formula & space group & theory & m$_e$* [m0] \\
\hline
Ca$_3$Fe$_2$MoO$_9$ & C2/m, monoclinic & ML-r2SCAN+U & 2.12 \\